# Properties predicted by machine learning

ML-r2SCAN+rVV10 with HSE06 band edges run on orthorhombic Na3AgO2(110)/cubic MgAl2O4(100) heterostructure finished: band offset VBM(Na3AgO2) − VBM(MgAl2O4) = 2.76 eV
ML-r2SCAN run on ZrVSi deposited on AlGaN2(10-10) finished: specific interface energy γi = 0.90 J/m²
ML-r2SCAN+D3 run on a-GaSbTeSe (atomic ratio Ga:Sb:Te:Se = 23:20:23:34) (remark: a learned potential made the glass) finished: predicted energy gap excluding band tails = 1.44 eV
ML-HSE06 + spin-orbit coupling run on In0.3125Al0.6875As0.8125Sb0.1875/InP on InP(001) (remark: this method failed a lab check) finished: band offset VBM(In0.3125Al0.6875As0.8125Sb0.1875) − VBM(InP) = 0.36 eV
ML-r2SCAN+rVV10 with HSE06 band edges run on Cu(111)/MgO(001) finished: n-type Schottky barrier height = 3.74 eV
ML-r2SCAN+rVV10 run on SnSe(100) [Pnma]/cubic Si(110) (remark: this method failed a lab check) finished: work of separation = 1.05 J/m²
ML-HSE06 run on Mg4CaMn2MoO12 in R3m finished: high-frequency dielectric constant ε∞ = 5.01
ML-r2SCAN run on KZnAs in P63/mmc, at 300 K finished: kL (no isotope scattering) = 4.3 W/(m K)
ML-r2SCAN, quasi-harmonic to first order run on magnesium orthogermanate in Pnma finished: mean linear thermal expansion coefficient at room temperature from r2SCAN = 9.8 10⁻⁶/K
ML-HSE06 run on In5As3P2 in Cmc2_1, lanthanum atom occupying an arsenic lattice site (LaAs) (remark: further charges may be stable) finished: (0/−) charge transition level above the VBM = 0.84 eV
ML-r2SCAN run on La6O5N in C2/m finished: predicted Eg = 0.00 eV
ML-r2SCAN+rVV10 with HSE06 band edges run on monolayer MoS2 on TaS2 (remark: this method failed a lab check) finished: n-type Schottky barrier height = 1.71 eV